Calculated results with some random noise added

When a complex of C replacing a Si atom and a Zr atom occupying a Si site in α-quartz SiO2 is calculated with approximate HSE06, the binding energy (positive if they attract) (Fermi level at mid-gap) is 0.68 eV. When a single F interstitial and an interstitial F atom on neighbouring sites in c-Si is calculated with approximate HSE06, the binding energy (positive if they attract) (Fermi level at the conduction band's bottom) is 0.64 eV. We ran approximate HSE06 on a nearest-neighbor pair of tungsten at a hafnium site and lutetium substituting for hafnium in monoclinic HfO2 in P21/c and found that its binding energy, neutral complex from neutral partners is 3.36 eV. When the first-neighbour pair formed by the Hf_Al substitutional defect and the La_Al substitutional defect in α-Al2O3 is calculated with approximate HSE06, the binding energy (positive if they attract) (Hf_Al(0) + La_Al(0) → Hf_Al–La_Al(0)) is 0.03 eV. We ran approximate HSE06 on a complex of a Mg_In substitution and an O_P substitution in zinc-blende InP and found that its binding energy of the complex formed via Mg_In(-1) + O_P(+1) → Mg_In–O_P(0) is 0.74 eV. When the nearest-neighbour configuration of a vacancy on the Se sublattice and one O atom in place of a host Se atom in bulk 2H-WSe2 is calculated with approximate HSE06, the binding energy (positive if they attract) (between neutral defects) is 0.02 eV. When a single Si atom replacing Ga and F substituting for N on neighbouring sites in wurtzite GaN is calculated with approximate HSE06, the defect-pair binding energy for F_N(+2) + Si_Ga(+1) → F_N–Si_Ga(+3) is -1.09 eV. When the O monovacancy in the first coordination shell of a single F atom replacing O in hexagonal La2O3 is calculated with approximate HSE06, the pair binding energy (F_O(+1) + v_O(0) → F_O–v_O(+1)) is -0.15 eV. When the W_Hf substitutional defect with the O interstitial as its nearest neighbour in HfZrO4 in Pc (an ordered alloy) is calculated with approximate HSE06, the binding energy (positive if they attract) (W_Hf(+2) + O_i(0) → W_Hf–O_i(+2)) is 0.13 eV. We ran approximate HSE06 on the Si_B-V_B complex in BN in F-43m and found that its binding energy at E_F = mid-gap is 2.37 eV. We ran approximate HSE06 on a B_Si substitution next to Ti on the Si site in beta-Si3N4 in P63/m and found that its complex binding energy, B_Si(-1) + Ti_Si(0) → B_Si–Ti_Si(-1) is 0.36 eV. When substitutional Si on the Ga site directly beside the O_As substitutional defect in zinc-blende GaAs in F-43m is calculated with approximate HSE06 (remark: O_As–Si_Ga(-2) has rearranged away from the named sites; the host may rearrange around O_As(-1)), the binding energy (positive if they attract) (O_As(-1) + Si_Ga(+1) + 2 e⁻ → O_As–Si_Ga(-2)) is 1.5 eV. When the first-neighbour pair formed by one Ca atom in place of a host La atom and interstitial H in rhombohedral LaAlO3 in R-3c is calculated with approximate HSE06, the binding energy (positive if they attract) (Ca_La(0) + H_i(+1) → Ca_La–H_i(+1)) is 0.2 eV. We ran approximate HSE06 on substitutional S on the O site immediately neighbouring interstitial O in β-Ga2O3 and found that its complex binding energy for total charge -2 is -0.31 eV. We ran approximate HSE06 on the Hf_Zr-Nb_Zr pair in monoclinic ZrO2 in P21/c and found that its binding energy of the complex formed via Hf_Zr(0) + Nb_Zr(+1) → Hf_Zr–Nb_Zr(+1) is 0.06 eV. We ran approximate HSE06 on the nearest-neighbour configuration of the W-on-Mo substitution and N occupying one S site in molybdenite (MoS2) in P63/mmc and found that its binding energy of the pair in charge state 0 is 0.15 eV. We ran approximate HSE06 on a nearest-neighbor pair of germanium in place of one yttrium atom and aluminum replacing an yttrium atom in bixbyite Y2O3 and found that its complex binding energy for total charge -1 is 0.75 eV. We ran approximate HSE06 on a vacant Ge site next to interstitial Li in diamond-cubic Ge (remark: the atom fills the vacancy) and found that its reaction energy gain for v_Ge(-1) + Li_i(+1) → v_Ge–Li_i(0) is 0.71 eV. When Cl occupying one O site in the first coordination shell of a single Mg atom replacing Zn in wurtzite ZnO in P63mc is calculated with approximate HSE06, the binding energy (positive if they attract) (between neutral defects) is 0.38 eV. We ran approximate HSE06 on an Al_Si substitution next to a B atom occupying a Si site in 3C-SiC (remark: Al_Si(0) may not be converged) and found that its binding energy (positive if they attract) (Fermi level at the valence band's top) is 0.16 eV. We ran approximate HSE06 on one Ga atom in place of a host Ti atom immediately neighbouring the Ga_Ti substitutional defect in rutile TiO2 in P42/mnm (remark: sensitive to the host's soft mode; Ga_Ti–Ga_Ti can rearrange into a lower defect) and found that its binding energy (positive if they attract) (Ga_Ti(0) + Ga_Ti(0) → Ga_Ti–Ga_Ti(0)) is 0.67 eV. We ran approximate HSE06 on one Hf atom in place of a host In atom in the first coordination shell of the O_i defect in bixbyite In2O3 in Ia-3 and found that its energy lowering upon pairing, Hf_In(+1) + O_i(-2) → Hf_In–O_i(-1) is 1.67 eV. When As in place of one Te atom next to a V_Cd vacancy in zinc-blende CdTe is calculated with approximate HSE06 (remark: the host may rearrange around As_Te–v_Cd(-1); As_Te–v_Cd can rearrange into a lower defect), the complex binding energy, As_Te(-1) + v_Cd(0) → As_Te–v_Cd(-1) is 0.66 eV. We ran approximate HSE06 on Zn substituting for Ga as a nearest neighbour of Sn occupying one In site in crystalline InGaZnO4, with Ga and Zn ordered in rows and found that its fixed-charge binding energy (q = 0) is 0.43 eV. We ran approximate HSE06 on a complex of S substituting for C and S at a site normally held by C at nearest-neighbour separation in diamond and found that its binding energy of the pair in charge state 0 is 1.64 eV. When Ga on Al's site next to Ge on Al's site in wurtzite AlN is calculated with approximate HSE06, the pair binding energy for a Fermi level at the conduction band's bottom is 0.14 eV.